Calculated results with some random noise added

formula; case; theory; remark; pair binding energy for (Si_Hf-v_Hf)^•• formed from Si_Hf^× + v_Hf^•• (positive = bound) [eV]
hafnon (HfSiO4); complex formed by a Si-on-Hf antisite and a missing Hf atom; approximate hybrid DFT (HSE06); "the host may rearrange around Si_Hf–v_Hf(+2); the host may rearrange around v_Hf(+2)"; 2.08